# ML estimates for known or invented materials (not simulated directly)

Calculations on hexagonal Bi$_{3}$P$_{7}$Pd$_{12}$Y$_{2}$Zr$_{6}$ in P$\bar{6}$ with ML-r2SCAN+rVV10 yield a volumetric mass density of 8.8 g/cm3.

Calculations on hexagonal CdHf$_{2}$N$_{2}$Sc in P6$_{3}$/mmc with ML-DFT (r2SCAN) yield a volumetric mass density of 10 g/cm3.